Approximate values: calculated results with some random noise added.

Note on NaNbO3/NaSbO3 on NaNbO3(001): E_v(first layer) - E_v(second layer) with approximate dielectric-dependent hybrid + SOC is 0.41 eV.
As for an In₀.₄₃₇₅Ga₀.₅₆₂₅As₀.₀₆₂₅P₀.₉₃₇₅/GaAsP (P content 18.75%) heterostructure grown on GaP₀.₉₃₇₅Sb₀.₀₆₂₅(001), the E_v(first layer) - E_v(second layer) with approximate HSE06 + SOC comes out at about -0.46 eV.
For reference, the approximate HSE06 + SOC E_v(first layer) - E_v(second layer) for an In₀.₉₃₇₅Ga₀.₀₆₂₅As₀.₇₅P₀.₂₅/InAs heterostructure grown on InAs(001) is -0.05 eV.
Density functional theory with approximate HSE06 + SOC puts the E_v(first layer) - E_v(second layer) for an InAlP (In content 37.5%)/Zn₀.₅₆₂₅Mg₀.₄₃₇₅S₀.₇₅Se₀.₂₅ heterostructure grown on GaAs₀.₃₁₂₅P₀.₆₈₇₅(110) at 1.06 eV.
For the E_v(first layer) - E_v(second layer) of a ZnSe/Zn₀.₁₂₅Cd₀.₂₅Mg₀.₆₂₅S heterostructure grown on ZnSe(001), approximate HSE06 + SOC yields 0.80 eV.
The table lists the approximate HSE06 + SOC E_v(first layer) - E_v(second layer) for a SiGe (Ge content 93.75%)/Zn₀.₃₁₂₅Mg₀.₆₈₇₅S₀.₈₇₅Te₀.₁₂₅ heterostructure grown on Ge(110) as 2.28 eV.
For reference, the approximate HSE06 + SOC E_v(first layer) - E_v(second layer) for an In₀.₃₇₅Ga₀.₆₂₅As₀.₈₁₂₅Sb₀.₁₈₇₅/AlAsSb (Sb content 93.75%) heterostructure grown on GaSb(001) is 0.33 eV.
If approximate dielectric-dependent hybrid + SOC is used for a LaAl₀.₅Y₀.₅O₃/La₀.₅Bi₀.₅ScO₃ heterostructure grown on LaInO₃(001), the resulting E_v(first layer) - E_v(second layer) is -0.6 eV.
With the approximate HSE06 + SOC functional, the E_v(first layer) - E_v(second layer) for a Zn₀.₆₂₅Cd₀.₃₇₅S₀.₃₁₂₅Se₀.₆₈₇₅/HgZnSe (Hg content 18.75%) heterostructure grown on GaAs(001) works out to -0.14 eV.
Within approximate HSE06 + SOC, the E_v(first layer) - E_v(second layer) for a CdMgS (Cd content 12.5%)/ZnSSe (Se content 93.75%) heterostructure grown on GaAs(001) comes to -1.33 eV.
